Machine-learning estimates, not calculations

crystal & functional & remark & W$_{sep}$ [J/m²] \\
\hline
TiSi (210)/Rb$_{2}$SnCl$_{6}$ (100) junction & ML-estimated r2SCAN+rVV10 & this method failed a lab check: work of separation & 0.37 \\
Tc (10$\bar{1}$0)/Co$_{2}$Si (101) junction & ML-estimated r2SCAN+rVV10 & - & 5.27 \\
R-3 CaSnO3(01-12) on Pnma CuSbS2(001) & ML-estimated r2SCAN+rVV10 & - & 0.67 \\
HfIr$_{3}$ (100)/Si (100) junction & ML-estimated r2SCAN+rVV10 & this method failed a lab check: work of separation & 5.98 \\
Nb$_{2}$AlC (0001)/BaNb$_{7}$O$_{9}$ (001) junction & ML-estimated r2SCAN+rVV10 & - & 2.25 \\
ZrIr$_{3}$ (110)/Sb$_{2}$Se$_{3}$ (101) junction & ML-estimated r2SCAN+rVV10 & this method failed a lab check: work of separation & 2.87 \\
CuAl$_{2}$ (110)/ScAl$_{3}$ (100) junction & ML-estimated r2SCAN+rVV10 & - & 2.34 \\
Ti$_{2}$GaN (0001)/Co$_{2}$AlSi$_{2}$ (0001) junction & ML-estimated r2SCAN+rVV10 & - & 4.59 \\
Cmcm Hf3AlN(021) on Pmmn Cu3Al(100) & ML-estimated r2SCAN+rVV10 & - & 3.52 \\
LaInO$_{3}$ (110)/InF$_{3}$ (01$\bar{1}$2) junction & ML-estimated r2SCAN+rVV10 & - & 1.69 \\
Mo$_{3}$Si (100)/HfO$_{2}$ (001) [Pbca] junction & ML-estimated r2SCAN+rVV10 & this method failed a lab check: work of separation & 2.22 \\
AgMg (110)/Sr-ended orthorhombic perovskite-type SrSnO$_{3}$ (010) stack & ML-estimated r2SCAN+rVV10 & this method failed a lab check: a work of adhesion's change between two substrates & 1.04 \\
Os (10$\bar{1}$1)/TiRe (100) junction & ML-estimated r2SCAN+rVV10 & - & 6.16 \\
Ta$_{2}$Te$_{3}$ (20$\bar{1}$)/Pt$_{2}$Si (101) junction & ML-estimated r2SCAN+rVV10 & - & 0.88 \\
I-42m Cu2ZnSiTe4(103) on P63/mmc WSe2(0001) & ML-estimated r2SCAN+rVV10 & - & 0.24 \\
monoclinic MoO$_{2}$ (010)/AgBr (110) junction & ML-estimated r2SCAN+rVV10 & this method failed a lab check: work of separation & 0.5 \\
R-3c Al2O3(11-23) on P63mc GaN(10-10) & ML-estimated r2SCAN+rVV10 & - & 1.86 \\
SrAg$_{5}$ (0001)/Pd$_{2}$Si (0001) junction & ML-estimated r2SCAN+rVV10 & - & 2.38 \\
I4/mmm In(101) on R-3m GeSb2Te4(0001) & ML-estimated r2SCAN+rVV10 & this method failed a lab check: work of separation & 0.48 \\
CuS$_{2}$ (110)/Sn (100) junction & ML-estimated r2SCAN+rVV10 & - & 0.9 \\
NaYS$_{2}$ (0001)/YCuS$_{2}$ (001) junction & ML-estimated r2SCAN+rVV10 & - & 0.65 \\
AuSn$_{4}$ (001)/CoPt (001) junction & ML-estimated r2SCAN+rVV10 & - & 3 \\
LaMg$_{3}$ (110)/trigonal SiO$_{2}$ (10$\bar{1}$0) junction & ML-estimated r2SCAN+rVV10 & this method failed a lab check: work of separation & 3.07 \\
VN (100)/Ac (111) junction & ML-estimated r2SCAN+rVV10 & - & 1.86 \\